Neural-network predictions (not simulated directly):

- H-terminated diamond(111)/CrB2 interface: ML-r²SCAN with HSE06 band edges (remark: this method failed a lab check) φBn 4.8 eV
- amorphous Ge-As-Se (46 at.% As and 5 at.% Se, balance Ge): an ML model of a learned potential volumetric mass density 4.9 g/cc
- amorphous Si85Y8Al7 oxynitride with 23% N: ML-hybrid DFT (HSE06) (remark: a learned potential made the glass) predicted E_gap (incl. tail states) 4.8 eV
- BaAgNbS4 (P21/m), (12-1)-oriented surface: ML-r²SCAN+rVV10 surface energy per unit area 0.4 J/m2
- ZrBeB (P63/mmc), neutral missing B atom (v_{B}), B-rich limit: ML-DFT (r2SCAN) defect formation enthalpy ΔHf 3.1 eV
- diruthenium phosphide (Fm-3m), (111)-oriented surface: ML-DFT (r2SCAN) WF 4.7 eV
- Li4Ga4TeSe7 (R-3m): ML-DFT (r2SCAN) high-frequency dielectric constant ε∞ (r2SCAN) 6.9
- SrY2Sn2 (P4/mbm): ML-DFT (r2SCAN) Drude plasma frequency 2.0 eV
- amorphous Ca0.7Si0.3O1.11N0.12 on monolayer MoS2: ML-r²SCAN with hybrid band edges (remark: a learned potential made the glass; this method failed a lab check) conduction-band offset ΔEc (Ca0.7Si0.3O1.11N0.12 relative to MoS2) 3.2 eV
- film of cubic CdS(110) on BaAl2Te4(100): ML-r²SCAN+rVV10 (remark: this method failed a lab check) work of separation (WoS) 0.4 J/m2
- Sr2Ca2Sb2Se (I4/mmm): ML-r²SCAN+rVV10 K0 40 GPa
- GaHf2O4 (Pc), (10-2)-oriented surface: ML-DFT (r2SCAN) energy of hydrogen adsorption with the regularized-restored SCAN (r²SCAN) functional -0.5 eV